Q: What does ML-r2SCAN+rVV10 give for amorphous B0.87Si0.13O1.57 (remark: a learned potential made the glass)?
A: The formation energy is -2.60 eV/atom.

Q: What does ML-r2SCAN+rVV10 give for amorphous Sn0.84Al0.16O1.92 (remark: a learned potential made the glass)?
A: The formation energy is -1.93 eV/atom.

Task: estimate the ML-r2SCAN meta-GGA result for amorphous Al31P50Zr19 (remark: a learned potential made the glass).
Answer: formation energy -0.67 eV/atom

Q: What does ML-r2SCAN+rVV10 give for amorphous Al0.64Si0.24Ta0.12O1.74 (remark: a learned potential made the glass)?
A: The formation energy is -3.11 eV/atom.